In6AgAs2 [Pnnm] was studied in ML-r2SCAN meta-GGA, where its Drude plasma energy ħΩ_p equals 3.81 eV.
NiCaSr2Ba [#123] was studied in ML-r2SCAN meta-GGA, where its Drude plasma energy ħΩ_p equals 2.43 eV.
Within ML-r2SCAN meta-GGA, Ba2Ca3Al3In2Sn [R3] is found to have a Drude plasma energy ħΩ_p of 2.20 eV.
Within ML-r2SCAN meta-GGA, Zn2Ag3Fe3 [#123] is found to have a Drude plasma energy ħΩ_p of 5.93 eV.
Within ML-r2SCAN meta-GGA, YIrRuCa [#216] is found to have a Drude plasma energy ħΩ_p of 6.37 eV.
Within ML-r2SCAN+U, Cr3KF9 [#191] is found to have a Drude plasma energy ħΩ_p of 1.85 eV.
Within ML-r2SCAN meta-GGA, TiVSb4 [Cm] is found to have a Drude plasma energy ħΩ_p of 1.91 eV.
VMnIr2 [P4/mmm] was studied in ML-r2SCAN meta-GGA, where its Drude plasma energy ħΩ_p equals 5.16 eV.